## Tl2BiSe2S in Cmc21
ML-r2SCAN+rVV10 results
ω_p: 1.90 eV

## Zr2Ag2GeSi in P3m1
ML-r2SCAN meta-GGA results
ω_p: 1.74 eV

## Al6Zn3Ni11Pt10 in P-3m1
ML-r2SCAN meta-GGA results
ω_p: 3.65 eV

## Hf2ZrGe4 in Cmcm
ML-r2SCAN meta-GGA results
ω_p: 3.00 eV